Estimated by a model fitted to DFT

Pm-3n Mo3Ge(111) on P-3m1 TiSe2(0001)
functional: surrogate r2SCAN+rVV10
work of separation: 2.1 J/m²

Pm-3m KMgH3(110) on I4/mmm Sr3Ti2O7(001)
functional: surrogate r2SCAN+rVV10
work of separation: 0.45 J/m²